Compound; Space group; Functional; Electron effective mass along c [mₑ]
Li2SrCl4; Pbam; ML-r2SCAN+rVV10; 0.56
(H3O)2SnF6; C2/c; ML-r2SCAN+rVV10; 0.65